At the ML-r²SCANh level, La2C3N6 [P-4, tetragonal] (remark: without LO-TO splitting) shows a highest zone-center phonon frequency of 2238 cm-1.
According to ML-r²SCAN+rVV10, LuPt2Cu3 [R3m] has a bulk modulus of 173 GPa.
At the ML-DFT-r2SCAN level, a dilute solid solution of hafnium in alpha-chromium shows a heat of solution from its element of 1.44 eV.
At the ML-DFT-r2SCAN level, the (101) surface of Y5AsP4 [Immm] shows a work function of 3.80 eV.
According to ML-r²SCAN with HSE06 band edges, a H interstitial defect in CuBaSeF [P4/nmm, tetragonal] (remark: further charges may be stable) has a transition level above valence band (+1/0) of 0.93 eV.
At the ML-r²SCAN+rVV10 level, the Sn(100)/monolayer phosphorene contact shows a unrelaxed work of separation of 0.46 J/m².
According to ML-r²SCAN+rVV10 with HSE06 band edges, pyrite-type PdAs2(100)/rhombohedral CaMgC2O6(10-14) (remark: this method failed a lab check) has an electron barrier of 3.70 eV.
At the ML-DFT-r2SCAN level, NiLiGe [P21/c, monoclinic] shows a predicted band gap of 0.00 eV.
According to ML-DD-RSH-CAM, a native O interstitial in Sr2SiO4 (strontium orthosilicate) [I4/mmm, tetragonal] (remark: further charges may be stable) has a transition level above valence band (0/-1) of 4.16 eV.
According to ML-DFT-r2SCAN, the (0 1 0) surface of SnRhLiO4 [Imma, orthorhombic] has a surface energy of 1.38 J/m2.
According to ML-DFT-r2SCAN, the (101) surface of Ho2BiO2 [I4/mmm] has a work function of 4.07 eV.
At the ML-r²SCAN+rVV10 level, glassy SnInTe (atomic ratio Sn:In:Te = 16:8:76) (remark: a learned potential made the glass) shows a formation energy of -0.05 eV/atom.
According to ML-DFT-HSE06, AlCu2YSr2O7 [Ima2, orthorhombic] has an electronic permittivity of 4.00.
At the ML-r²SCAN+rVV10 level, C9H9VO2As [P-1, triclinic] shows a bulk modulus of 12.0 GPa.
According to ML-DFT-r2SCAN, Rh3Y [Pm-3m, cubic] has a plasma frequency of 5.84 eV.
At the ML-HSE06 with spin–orbit coupling level, GaSb/Al0.0625Ga0.9375As0.75P0.25, coherently strained to (001)-oriented Al0.9375Ga0.0625As (remark: this method failed a lab check) shows a hole barrier from the first layer into the second of 1.21 eV.